{"compound": "Bi5Cu2Si", "space_group": "Pbam", "method": "ML-r²SCAN", "smallest principal Drude plasma energy ħω_p [eV]": 3.31}
{"compound": "monoclinic CoGeSb4", "space_group": "P21/c, monoclinic", "method": "ML-r²SCAN", "smallest principal Drude plasma energy ħω_p [eV]": 2.61}
{"compound": "monoclinic Sr3Ca2GaIr2", "space_group": "C2/c, monoclinic", "method": "ML-r²SCAN", "smallest principal Drude plasma energy ħω_p [eV]": 1.88}
{"compound": "cubic Ru2CrPb", "space_group": "Fm-3m, cubic", "method": "ML-r²SCAN", "smallest principal Drude plasma energy ħω_p [eV]": 1.08}
{"compound": "tetragonal Zr4InGa", "space_group": "P4/mcc, tetragonal", "method": "ML-r²SCAN", "smallest principal Drude plasma energy ħω_p [eV]": 3.07}
{"compound": "rhombohedral Ni2PtUO8", "space_group": "R3, rhombohedral", "method": "ML-r2SCAN+U", "smallest principal Drude plasma energy ħω_p [eV]": 0.99}
{"compound": "hexagonal Pt2ZrAl", "space_group": "P63/mmc, hexagonal", "method": "ML-r²SCAN", "smallest principal Drude plasma energy ħω_p [eV]": 3.16}
{"compound": "tetragonal Zr5Mo4N2", "space_group": "I4/mmm, tetragonal", "method": "ML-r²SCAN", "smallest principal Drude plasma energy ħω_p [eV]": 2.54}
{"compound": "monoclinic Ba2IrN2", "space_group": "C2/m, monoclinic", "method": "ML-r2SCAN+rVV10", "smallest principal Drude plasma energy ħω_p [eV]": 1.12}
{"compound": "Sc8C5", "space_group": "C2/m", "method": "ML-r²SCAN", "smallest principal Drude plasma energy ħω_p [eV]": 1.02}
{"compound": "monoclinic InAg5", "space_group": "C2/m, monoclinic", "method": "ML-r²SCAN", "smallest principal Drude plasma energy ħω_p [eV]": 7.73}
{"compound": "tetragonal LaRuRhSi2", "space_group": "P-4m2, tetragonal", "method": "ML-r²SCAN", "smallest principal Drude plasma energy ħω_p [eV]": 3.59}
{"compound": "tetragonal YAl8Cu4", "space_group": "I4/mmm, tetragonal", "method": "ML-r²SCAN", "smallest principal Drude plasma energy ħω_p [eV]": 4.41}
{"compound": "Y5Pd4Ag", "space_group": "P4/mmm", "method": "ML-r²SCAN", "smallest principal Drude plasma energy ħω_p [eV]": 5.33}
{"compound": "monoclinic Mg2Ag5Au", "space_group": "C2/m, monoclinic", "method": "ML-r²SCAN", "smallest principal Drude plasma energy ħω_p [eV]": 7.52}
{"compound": "orthorhombic La2VN3", "space_group": "Immm, orthorhombic", "method": "ML-r²SCAN", "smallest principal Drude plasma energy ħω_p [eV]": 0.97}
{"compound": "OsIr7Al8", "space_group": "Pm-3m", "method": "ML-r²SCAN", "smallest principal Drude plasma energy ħω_p [eV]": 4.86}
{"compound": "monoclinic Ti12CrNi2Mo8Ru6W3", "space_group": "P2/m, monoclinic", "method": "ML-r²SCAN", "smallest principal Drude plasma energy ħω_p [eV]": 2.76}
{"compound": "GaPtAl3", "space_group": "Pnma", "method": "ML-r²SCAN", "smallest principal Drude plasma energy ħω_p [eV]": 3.71}
{"compound": "Mg2Ru5GeSi2", "space_group": "P4/mbm", "method": "ML-r²SCAN", "smallest principal Drude plasma energy ħω_p [eV]": 2.74}
{"compound": "LaAu4Al8Si", "space_group": "I4/mmm", "method": "ML-r²SCAN", "smallest principal Drude plasma energy ħω_p [eV]": 2.88}
{"compound": "trigonal Sr2Au6Ge", "space_group": "P-3m1, trigonal", "method": "ML-r²SCAN", "smallest principal Drude plasma energy ħω_p [eV]": 4.40}
{"compound": "tetragonal ScPt4Cu3", "space_group": "I4/mmm, tetragonal", "method": "ML-r²SCAN", "smallest principal Drude plasma energy ħω_p [eV]": 4.01}
{"compound": "trigonal LaYLu6Al16", "space_group": "P3m1, trigonal", "method": "ML-r²SCAN", "smallest principal Drude plasma energy ħω_p [eV]": 3.42}
{"compound": "hexagonal ZrTiAgBAs2", "space_group": "P6/mmm, hexagonal", "method": "ML-r²SCAN", "smallest principal Drude plasma energy ħω_p [eV]": 2.02}
{"compound": "orthorhombic La2RhSi3", "space_group": "Fmmm, orthorhombic", "method": "ML-r²SCAN", "smallest principal Drude plasma energy ħω_p [eV]": 1.64}
{"compound": "monoclinic Ba14Sr2Ni3Pd2", "space_group": "P21/m, monoclinic", "method": "ML-r²SCAN", "smallest principal Drude plasma energy ħω_p [eV]": 1.32}
{"compound": "BaPd2InSn", "space_group": "P4/nmm", "method": "ML-r²SCAN", "smallest principal Drude plasma energy ħω_p [eV]": 3.49}
{"compound": "orthorhombic In3Pt", "space_group": "Pmmm, orthorhombic", "method": "ML-r²SCAN", "smallest principal Drude plasma energy ħω_p [eV]": 5.76}
{"compound": "orthorhombic CeGa2AgSn2Au2", "space_group": "Cmcm, orthorhombic", "method": "ML-r²SCAN", "smallest principal Drude plasma energy ħω_p [eV]": 2.95}
{"compound": "hexagonal Zr3Co2IrAg3", "space_group": "P-62m, hexagonal", "method": "ML-r²SCAN", "smallest principal Drude plasma energy ħω_p [eV]": 2.40}
{"compound": "orthorhombic CaAu3OAl", "space_group": "Cmcm, orthorhombic", "method": "ML-r²SCAN", "smallest principal Drude plasma energy ħω_p [eV]": 2.64}